ML-HSE06 gives AgLiTlF5 in C2/c, No. 15 an estimated lowest direct bandgap including spin-orbit interaction of 2.6 eV. ML-r²SCAN+rVV10 gives MgBaTe2 in Pmn21 an estimated lowest direct bandgap including spin-orbit interaction of 1.8 eV. ML-r²SCAN+rVV10 predicts that YBiSe3 in P21/m, No. 11 has an estimated lowest direct bandgap including spin-orbit interaction of 1.1 eV. ML-r2SCAN gives CaZnGeO4 in Cmcm, No. 63 an estimated lowest direct bandgap including spin-orbit interaction of 3.0 eV. ML-r²SCAN+rVV10 predicts that ThI3F in C2/m, No. 12 has an estimated lowest direct bandgap including spin-orbit interaction of 2.4 eV. ML-HSE06 predicts that C10H16Ag2Br4N4 in P-1, No. 2 has an estimated lowest direct bandgap including spin-orbit interaction of 4.1 eV. ML-HSE06 gives ordered Sr1.5Ca1.5BiCl3O3 in P-1, No. 2 an estimated lowest direct bandgap including spin-orbit interaction of 4.4 eV. ML-HSE06 gives RbC4O3N2H4I in P-1, No. 2 an estimated lowest direct bandgap including spin-orbit interaction of 3.8 eV.